Estimates, from a fitted model

Columns: ML-estimated band gap [electron volts]; ML-estimated thermal conductivity λ [W/(cm K)]; ML-estimated static relative permittivity; ML-estimated Young's modulus E [GPa]; ML-estimated ε_∞
Mo$_{0.81}$W$_{0.19}$S$_{0.62}$Se$_{1.38}$ | 1.66 0.202 13.3 90 13.0
AsSAgGe | 1.35 0.0105 13.1 57 10.1
LiGa$_2$AgGeS$_6$ | 3.08 0.0098 8.7 53 5.2
Na$_{0.9}$Ag$_{0.1}$YF$_4$ | 7.25 0.0279 7.6 80 2.00
YbNd$_3$Ir$_2$Se$_{10}$ | 0.56 0.0095 20.0 90 11.8
SrGeSeI | 1.58 0.0095 11.9 37 6.3
LaPrZrO5 | 4.71 0.0188 25.7 170 4.35
CsSnCl$_{0.39}$I$_{2.61}$ [Pm-3m] | 1.42 0.0050 32.3 22 7.4
Zn$_{0.9}$Ga$_{0.29}$P$_{0.1}$S$_{0.71}$ | 2.32 0.0240 11.2 90 6.5
InSb0.98As0.02 | 0.17 0.091 16.9 55 15.2
Sr$_3$In$_2$O$_6$ | 3.16 0.0282 18.9 110 3.74
HoTa$_{0.8}$Nb$_{0.2}$O$_4$ | 4.71 0.0244 17.6 190 4.41
K$_3$Na$_5$Dy$_2$Zn$_3$S$_{10}$ | 3.15 0.0100 10.9 50 4.27
CsYZnS$_3$ | 3.32 0.0131 10.8 49 4.54
Pb$_2$SeBr$_2$ | 1.88 0.0050 39.4 31 8.0
Cs$_3$Bi$_{1.1}$Sb$_{0.9}$Br$_9$ [P-3m1] | 2.41 0.00239 13.5 19 4.41
CsSrI$_3$ | 5.12 0.0056 6.9 15 3.17
Sr$_{0.6}$Ba$_{1.4}$NF | 1.91 0.0084 27.4 63 4.45
HoFe0.6Cr0.4O3 | 1.89 0.0338 22.4 220 4.96
As$_{0.57}$P$_{0.43}$ | 0.18 0.094 16.7 53 12.9
RbEuS$_{1.4}$Se$_{0.6}$ | 1.67 0.0169 9.6 47 5.0
K$_2$TiO$_3$ | 4.21 0.0232 10.4 63 3.05
LiTl$_3$Ti$_{0.4}$Ge$_{0.6}$Te$_4$ | 0.75 0.00336 33.5 25 11.6
NaRh$_{0.7}$Sc$_{0.3}$O$_2$ | 2.05 0.0404 10.6 160 4.91